| compound | symmetry | case | method | remark | result |
|---|---|---|---|---|---|
| Sc3RuC4–InGaP2(110) interface | - | - | ML-r2SCAN with HSE06 band edges | this method failed a lab check | barrier height Φ_Bn 0.66 eV |
| Ca2OBr2 | P21/c, monoclinic | - | ML-hybrid DFT (HSE06) | - | predicted energy gap 5.34 eV |
| LiCl(100) [Fm-3m]/BaHBr(001) [P4/nmm] | - | - | ML-r2SCAN+rVV10 with HSE06 band edges | - | band offset VBM(film) − VBM(substrate) -1.80 eV |
| Cs3MoGe5 | Ibam, orthorhombic | (110) face | an ML model of the study of adsorption in HSE06+D4 (starting from r2SCAN's structures) | - | ΔE_H* (HSE06+D4) -0.14 eV |
| SrMn(PO4)2 | Imm2 | - | ML-r2SCAN+U | without LO-TO splitting | maximum zone-center phonon frequency (no LO-TO splitting) 1172 1/cm |
| GaAlAs2 | P-4m2 | Mg on Al's site | ML-r2SCAN with HSE06 band edges | further charges may be stable | (0/-) thermodynamic transition level above the valence band edge 0.03 eV |
| ScRh3Ga2 | Cmmm, orthorhombic | (010) face | ML-DFT (r2SCAN) | - | work function 4.50 eV |
| a-SiSrScOxNy (Si:Sr:Sc = 40:34:26, O:N = 78:22) | - | - | ML-DFT (r2SCAN) | a learned potential made the glass | formation energy -2.84 eV atom⁻¹ |